amorphous W58Zn31Si11 oxide | ML-r2SCAN+rVV10 (remark: a learned potential made the glass) | E: 43.7 GPa